Estimates for ideal, clean interfaces

Calculations on Im-3m Li(111) on P63/mmc Tc(0001) with estimated r2SCAN+rVV10 yield an interfacial work of separation of 2.2 J m⁻².
With estimated r2SCAN+rVV10, we obtain for SnTe(100) on a GeAsSe(001) substrate an interfacial work of separation of 0.28 J m⁻².
With estimated r2SCAN+rVV10, we obtain for Ca(001) on a Ti-terminated Ti3AlC2(0001) (312 MAX type) substrate (remark: this method has passed no lab check, and failed one on pairs that react) an interfacial work of separation of 1.98 J m⁻².
Calculations on YAg(100) on a TaN(10-10) (P-62m) substrate with estimated r2SCAN+rVV10 yield an interfacial work of separation of 4.1 J m⁻².
Calculations on DyH2(110) on a HoTl(111) substrate with estimated r2SCAN+rVV10 yield an interfacial work of separation of 1.51 J m⁻².
Calculations on AgInSe2(110) on an As2Se3(010) substrate with estimated r2SCAN+rVV10 yield an interfacial work of separation of 0.31 J m⁻².
Calculations on TaSi2(0001) on an Ag(111) substrate with estimated r2SCAN+rVV10 yield an interfacial work of separation of 2.5 J m⁻².
Calculations on TaIr3(100) on a SrZn2As2(10-11) substrate with estimated r2SCAN+rVV10 (remark: this method failed a lab check: work of separation) yield an interfacial work of separation of 2.43 J m⁻².
With estimated r2SCAN+rVV10, we obtain for P63/mmc CaIn2P2(0001) on Fm-3m Cs2TeBr6(111) an interfacial work of separation of 0.99 J m⁻².
Calculations on CuAl(001) on a Na(110) substrate with estimated r2SCAN+rVV10 yield an interfacial work of separation of 1.4 J m⁻².
Calculations on Pm-3m HoRh(111) on I222 Ag2BaSnSe4(010) with estimated r2SCAN+rVV10 (remark: this method failed a lab check: work of separation) yield an interfacial work of separation of 2.21 J m⁻².
With estimated r2SCAN+rVV10, we obtain for MoP(10-10) on a Rb2O(110) substrate (remark: this method failed a lab check: work of separation) an interfacial work of separation of 1.38 J m⁻².
With estimated r2SCAN+rVV10, we obtain for TiSe(10-10) on a BiO2(11-1) substrate (remark: this method failed a lab check: work of separation) an interfacial work of separation of 4.17 J m⁻².
Calculations on Pm-3m LaSn3(100) on Fm-3m Li2S(111) with estimated r2SCAN+rVV10 (remark: this method failed a lab check: work of separation) yield an interfacial work of separation of 0.57 J m⁻².
With estimated r2SCAN+rVV10, we obtain for P213 CoSi(110) on P-6m2 WC(10-10) an interfacial work of separation of 3.26 J m⁻².
Calculations on RhTe(10-10) on an Au(100) substrate with estimated r2SCAN+rVV10 yield an interfacial work of separation of 1.27 J m⁻².
Calculations on SrMg2N2(0001) on a Ba2ZnAs2(010) substrate with estimated r2SCAN+rVV10 yield an interfacial work of separation of 0.64 J m⁻².
With estimated r2SCAN+rVV10, we obtain for I-42d CuAlTe2(001) on C2/m BaBiO3(10-1) an interfacial work of separation of 0.96 J m⁻².
With estimated r2SCAN+rVV10, we obtain for RbN3(100) on an YNiSb(110) substrate an interfacial work of separation of 1.07 J m⁻².
Calculations on Ni(001) on a B-terminated Ta2B(001) (CuAl2 type) substrate with estimated r2SCAN+rVV10 (remark: this method has passed no lab check, and failed one on pairs that react) yield an interfacial work of separation of 4.92 J m⁻².
With estimated r2SCAN+rVV10, we obtain for CoSi2(111) on a BaMg2Sb2(0001) substrate (remark: this method failed a lab check: work of separation) an interfacial work of separation of 1.17 J m⁻².
Calculations on A15 W(100) on a ZnAl2S4(100) substrate with estimated r2SCAN+rVV10 (remark: this method failed a lab check: work of separation) yield an interfacial work of separation of 3.01 J m⁻².
With estimated r2SCAN+rVV10, we obtain for AlGaN2(100) [wurtzite (11-20)] on a TaON(100) substrate an interfacial work of separation of 3.5 J m⁻².
With estimated r2SCAN+rVV10, we obtain for V(110) on a LaAlO3(10−14) (rhombohedral perovskite type) substrate (remark: this method failed a lab check: a work of adhesion's change between two substrates) an interfacial work of separation of 2.37 J m⁻².